formula  theory  remark  predicted E$_{g}$ (Tauc) [eV]
Si$_{0.29}$Sb$_{0.19}$Se$_{0.21}$S$_{0.31}$ glass  ML-r²SCAN with HSE06's shift  a learned potential made the glass; this method failed a lab check  1.42
amorphous Zr53Hf42Si5 oxide  ML-r²SCAN with HSE06's shift  a learned potential made the glass; this method failed a lab check  5.21
SiCaO$_{x}$N$_{y}$ glass (Si:Ca = 89:11, O:N = 34:66)  ML-r²SCAN with HSE06's shift  a learned potential made the glass; this method failed a lab check  4.88
Ag$_{0.07}$Se$_{0.73}$S$_{0.2}$ glass  ML-r²SCAN with HSE06's shift  a learned potential made the glass; this method failed a lab check  1.14
amorphous Ge17In24Te41Se18  ML-r²SCAN with HSE06's shift  a learned potential made the glass; this method failed a lab check  0.77
Zr$_{0.76}$La$_{0.16}$Al$_{0.08}$O$_{1.88}$ glass  ML-r²SCAN with HSE06's shift  a learned potential made the glass; this method failed a lab check  5.20
Si$_{0.64}$P$_{0.28}$Ba$_{0.08}$O$_{2.06}$ glass  ML-r²SCAN with HSE06's shift  a learned potential made the glass; this method failed a lab check  7.23
ZrKO$_{x}$N$_{y}$ glass (Zr:K = 84:16, O:N = 95:5)  ML-r²SCAN with HSE06's shift  a learned potential made the glass; this method failed a lab check  4.34
Ge$_{0.58}$Ti$_{0.23}$Si$_{0.19}$O$_{2}$ glass  ML-r²SCAN with HSE06's shift  a learned potential made the glass; this method failed a lab check  4.92
Y$_{0.74}$Pb$_{0.16}$Ti$_{0.1}$O$_{1.47}$ glass  ML-r²SCAN with HSE06's shift  a learned potential made the glass; this method failed a lab check  3.68
SiBaO$_{x}$N$_{y}$ glass (Si:Ba = 80:20, O:N = 80:20)  ML-r²SCAN with HSE06's shift  a learned potential made the glass; this method failed a lab check  5.43
amorphous Y72Cu19Si9 oxide  ML-r²SCAN with HSE06's shift  a learned potential made the glass; this method failed a lab check  4.26
Bi$_{0.76}$Al$_{0.19}$W$_{0.05}$O$_{1.575}$ glass  ML-r²SCAN with HSE06's shift  a learned potential made the glass; this method failed a lab check  3.26
In$_{0.22}$Ge$_{0.12}$Te$_{0.06}$S$_{0.6}$ glass  ML-r²SCAN with HSE06's shift  a learned potential made the glass; this method failed a lab check  1.80
SiAlO$_{x}$N$_{y}$ glass (Si:Al = 82:18, O:N = 90:10)  ML-r²SCAN with HSE06's shift  a learned potential made the glass; this method failed a lab check  6.38
amorphous Zr18Te32Se42S8  ML-r²SCAN with HSE06's shift  a learned potential made the glass; this method failed a lab check  1.00
SiCaLaBO$_{x}$N$_{y}$ glass (Si:Ca:La:B = 49:27:13:11, O:N = 58:42)  ML-r²SCAN with HSE06's shift  a learned potential made the glass; this method failed a lab check  4.67
amorphous As21Sb31Se48  ML-r²SCAN with HSE06's shift  a learned potential made the glass; this method failed a lab check  1.11
Si$_{0.66}$Y$_{0.23}$Ta$_{0.11}$O$_{1.94}$ glass  ML-r²SCAN with HSE06's shift  a learned potential made the glass; this method failed a lab check  5.65
In$_{0.08}$As$_{0.03}$Sb$_{0.32}$Se$_{0.57}$ glass  ML-r²SCAN with HSE06's shift  a learned potential made the glass; this method failed a lab check  1.26
amorphous Al51Ni49 oxynitride with 10% N  ML-r²SCAN with HSE06's shift  a learned potential made the glass; this method failed a lab check  4.16
Si$_{0.63}$Ge$_{0.29}$Ca$_{0.08}$O$_{1.92}$ glass  ML-r²SCAN with HSE06's shift  a learned potential made the glass; this method failed a lab check  5.68
BYO$_{x}$N$_{y}$ glass (B:Y = 74:26, O:N = 61:39)  ML-r²SCAN with HSE06's shift  a learned potential made the glass; this method failed a lab check  4.68
Ge$_{0.08}$Te$_{0.58}$Se$_{0.34}$ glass  ML-r²SCAN with HSE06's shift  a learned potential made the glass; this method failed a lab check  0.71
TaAlO$_{x}$N$_{y}$ glass (Ta:Al = 80:20, O:N = 73:27)  ML-r²SCAN with HSE06's shift  a learned potential made the glass; this method failed a lab check  3.62
amorphous Si61Ba39 oxynitride with 35% N  ML-r²SCAN with HSE06's shift  a learned potential made the glass; this method failed a lab check  4.42
Si$_{0.64}$Ta$_{0.36}$O$_{2.18}$ glass  ML-r²SCAN with HSE06's shift  a learned potential made the glass; this method failed a lab check  5.26
Zr$_{0.51}$Nb$_{0.49}$O$_{2.245}$ glass  ML-r²SCAN with HSE06's shift  a learned potential made the glass; this method failed a lab check  4.31
Si$_{0.49}$P$_{0.46}$Sr$_{0.05}$O$_{2.18}$ glass  ML-r²SCAN with HSE06's shift  a learned potential made the glass; this method failed a lab check  7.54
AlZrSiO$_{x}$N$_{y}$ glass (Al:Zr:Si = 60:33:7, O:N = 67:33)  ML-r²SCAN with HSE06's shift  a learned potential made the glass; this method failed a lab check  3.93
P$_{0.11}$Te$_{0.35}$Se$_{0.54}$ glass  ML-r²SCAN with HSE06's shift  a learned potential made the glass; this method failed a lab check  0.87
amorphous Zr43Si26Co21Al10 oxide  ML-r²SCAN with HSE06's shift  a learned potential made the glass; this method failed a lab check  4.76